Properties predicted by machine learning for real and hypothetical materials (not simulated directly).

| formula | symmetry | method | remark | estimated smallest direct gap [eV] |
|---|---|---|---|---|
| Zn4Te2SeS | Pm | ML-hybrid DFT (HSE06) | - | 1.8 |
| LaSmSiO5 | C2/c | ML-hybrid DFT (HSE06) | 4f levels left out | 6.3 |
| K2RbLi6SO8 | I-4m2 | ML-DFT (r2SCAN) | - | 0.7 |
| SrMg10SnBr24 | Fmmm | ML-r2SCAN+rVV10 | - | 3.6 |
| BaTbScC4O12 | P-1 | ML-GW (G0W0@r2SCAN) | 4f levels left out | 8.1 |
| BiO2 | F-43m | ML-hybrid DFT (HSE06) | - | 1.6 |
| Sr6Fe2Te4Se3S | P-1 | ML-hybrid DFT (HSE06) | - | 2.1 |
| Au3Co(PO4)4 | Pm | ML-DFT (r2SCAN) | - | 1.0 |
| LiMg2SrInO5 | Cm | ML-hybrid DFT (HSE06) | - | 4.2 |
| Rb3TlS3 | C2/m | ML-hybrid DFT (HSE06) | - | 2.8 |
| CsK6Ce3AgTe10 | Cmcm | ML-hybrid DFT (HSE06) | - | 1.1 |
| CsCuAl2Se4 | Ama2 | ML-r2SCAN+rVV10 | - | 2.3 |
| O6H6N2S | Immm | ML-r2SCAN+rVV10 | - | 4.7 |
| C19H12CoAs4O4 | Cc | ML-r2SCAN+rVV10 | - | 1.7 |
| C16H14BaO8 | C2/c | ML-r2SCAN+rVV10 | - | 3.4 |
| K2Ra2O3 | C2/m | ML-DFT (r2SCAN) | - | 1.4 |
| Tl2SnTeO6 | P-31c | ML-r2SCAN+U+rVV10 | - | 2.4 |
| C6H5IN2O2 | P-1 | ML-hybrid DFT (HSE06) | - | 2.6 |
| Ba9Pb3N8F16 | C222 | ML-hybrid DFT (HSE06) | - | 2.6 |
| BiCl2F | Cm | ML-hybrid DFT (HSE06) | - | 4.5 |
| PIrMn2O6 | P21/c | ML-r2SCAN+U+rVV10 | - | 1.1 |
| Fr2CsAs | P63/mmc | ML-r2SCAN+rVV10 | - | 0.3 |
| La2SnO5 | Pnma | ML-HSE06+D3 | - | 4.5 |
| Cs4MgTi3Te6Se4 | R3 | ML-hybrid DFT (HSE06) | - | 1.3 |
| Rb3UF7 | Cm | ML-hybrid DFT (HSE06) | - | 3.6 |
| Ca3MnCl4F4 | P4mm | ML-DFT (r2SCAN) | - | 4.8 |
| Bi4V2O11 | P-1 | ML-DFT (r2SCAN) | - | 2.5 |
| NaAl4HgPb5F25 | P42nm | ML-DFT (r2SCAN) | - | 4.2 |
| Ra3Al2(HPO3)6 | R-3 | ML-hybrid DFT (HSE06) | - | 7.5 |
| PrB3O6 | Cc | ML-hybrid DFT (HSE06) | 4f levels left out | 7.4 |
| As6OsO12 | R-3 | ML-DFT (r2SCAN) | - | 0.9 |
| (C3AsN3F8)3(C3AsN3ClF7) | P1 | ML-rev-vdW-DF2 | - | 3.6 |